1. chalcopyrite Ga₂SbAs, Sn_Sb center: ML-r²SCAN+rVV10 with HSE06 band edges (remark: further charges may be stable) (-1/0) CTL above the VBM 0.00 eV
2. YCuOTe in P4/nmm, Cu vacancy: ML-DD-RSH-CAM (remark: further charges may be stable) (-1/0) CTL above the VBM 0.00 eV
3. Hf₈O₁₅ in Imm2, #44, Cr_Hf center: ML-DFT-HSE06 (remark: further charges may be stable) (-1/0) CTL above the VBM 0.62 eV
4. In₃AlP₄ in Pbcm, #57, Pᵢ center: ML-DFT-HSE06 (remark: further charges may be stable) (-1/0) CTL above the VBM 1.26 eV
5. SnS₂ in Ibam, #72, Al_Sn center: ML-r²SCAN+rVV10 with HSE06 band edges (remark: further charges may be stable) (-1/0) CTL above the VBM 0.89 eV
6. InGaTe₃ in Cc, #9, Vac_Te center: ML-DD-RSH-CAM (remark: further charges may be stable) (-1/0) CTL above the VBM 1.31 eV
7. AgTaO₃ in R3̄c, #167, W_Ta center: ML-DD-RSH-CAM (remark: further charges may be stable) (-1/0) CTL above the VBM 3.51 eV
8. BaNd2MnS5 in I4/mcm, Ba vacancy: ML-r²SCAN with HSE06 band edges (remark: further charges may be stable; 4f levels left out) (-1/0) CTL above the VBM 0.37 eV
9. Ca₂Mg₂GeSi in P4mm, #99, Li_Mg center: ML-DFT-HSE06 (remark: further charges may be stable) (-1/0) CTL above the VBM 0.00 eV
10. K₃Y₂AcSe₆ in C2/m, #12, Vac_Se center: ML-DFT-HSE06 (remark: further charges may be stable) (-1/0) CTL above the VBM 3.15 eV
11. HgAsP in R3m, #160, Vac_P center: ML-r²SCAN with HSE06 band edges (remark: further charges may be stable) (-1/0) CTL above the VBM 0.34 eV
12. TbTaO₄ in C2/c, #15, Fe_Ta center: ML-r²SCAN with HSE06 band edges (remark: further charges may be stable; 4f levels left out) (-1/0) CTL above the VBM 1.72 eV
13. CsIF4 in I4/mcm, Cs vacancy: ML-DFT-HSE06 (remark: further charges may be stable) (-1/0) CTL above the VBM 1.13 eV
14. BeCdSi₂P₄ in I4̄, #82, Li_Cd center: ML-DFT-HSE06 (remark: further charges may be stable) (-1/0) CTL above the VBM 0.07 eV
15. Li₈PbO₆ in R3̄, #148, Mg_Li center: ML-DFT-HSE06 (remark: further charges may be stable) (-1/0) CTL above the VBM 3.49 eV
16. GaTe in P6₃/mmc, #194, N_Te center: ML-DD-RSH-CAM (remark: further charges may be stable) (-1/0) CTL above the VBM 0.05 eV